Neural-network predictions for materials that may not exist (not first-principles results).

When the Zn_Rb defect in ZrZnRb2SeS3 [Cm, No. 8] is calculated with ML-r2SCAN+rVV10 with HSE06 band edges (remark: further charges may be stable), the transition level above valence band (+1/0) is 1.64 eV.
We ran ML-r2SCAN with HSE06 band edges on the H_i defect in MoSnO2S2 [P3m1, No. 156] (remark: further charges may be stable) and found that its transition level above valence band (+1/0) is 1.12 eV.
When Cl on Se's site in Al2Se3 [Cc] is calculated with ML-r2SCAN with HSE06 band edges (remark: further charges may be stable), the transition level above valence band (+1/0) is 2.29 eV.
When the V_N defect in Pr2C3N6 [R3m, No. 160] is calculated with ML-DD-RSH-CAM (remark: further charges may be stable; 4f levels left out), the transition level above valence band (+1/0) is 4.57 eV.